Properties predicted by machine learning for real and hypothetical materials (not simulated directly).

amorphous Hf56Zr18Al16Si10 oxynitride with 11% N / ML-r2SCAN with HSE06's shift (remark: a learned potential made the glass; this method failed a lab check) / predicted band gap energy by the Tauc method 4.4 eV
Y-Al-Si-O-N glass (cation ratio Y:Al:Si = 40:35:25, N/(N+O) = 0.12) / ML-r2SCAN with HSE06's shift (remark: a learned potential made the glass; this method failed a lab check) / predicted band gap energy by the Tauc method 5.1 eV
Ge–As–Se glass (41 at.% Ge, 43 at.% As and 16 at.% Se) / ML-r2SCAN with HSE06's shift (remark: a learned potential made the glass; this method failed a lab check) / predicted band gap energy by the Tauc method 0.6 eV
Si-B-O-N glass (cation ratio Si:B = 71:29, N/(N+O) = 0.14) / ML-r2SCAN with HSE06's shift (remark: a learned potential made the glass; this method failed a lab check) / predicted band gap energy by the Tauc method 6.1 eV
Ag–As–Se glass (5 at.% Ag, 58 at.% As and 37 at.% Se) / ML-r2SCAN with HSE06's shift (remark: a learned potential made the glass; this method failed a lab check) / predicted band gap energy by the Tauc method 1.0 eV
Ag–S glass (41 at.% Ag and 59 at.% S) / ML-r2SCAN with HSE06's shift (remark: a learned potential made the glass; this method failed a lab check) / predicted band gap energy by the Tauc method 1.2 eV
amorphous Mg53Si27Ti20 oxide / ML-r2SCAN with HSE06's shift (remark: a learned potential made the glass; this method failed a lab check) / predicted band gap energy by the Tauc method 4.6 eV
amorphous Al40Hf35Si25 oxynitride with 15% N / ML-r2SCAN with HSE06's shift (remark: a learned potential made the glass; this method failed a lab check) / predicted band gap energy by the Tauc method 4.8 eV
Si-Y-O-N glass (cation ratio Si:Y = 63:37, N/(N+O) = 0.36) / ML-r2SCAN with HSE06's shift (remark: a learned potential made the glass; this method failed a lab check) / predicted band gap energy by the Tauc method 4.7 eV
niobium tantalum oxide glass (Ta/(Nb+Ta) = 0.25) / ML-r2SCAN with HSE06's shift (remark: a learned potential made the glass; this method failed a lab check) / predicted band gap energy by the Tauc method 4.2 eV
amorphous Ge14S75Te11 / ML-r2SCAN with HSE06's shift (remark: a learned potential made the glass; this method failed a lab check) / predicted band gap energy by the Tauc method 1.7 eV
amorphous Hf65Ta24Ti11 oxide / ML-r2SCAN with HSE06's shift (remark: a learned potential made the glass; this method failed a lab check) / predicted band gap energy by the Tauc method 4.5 eV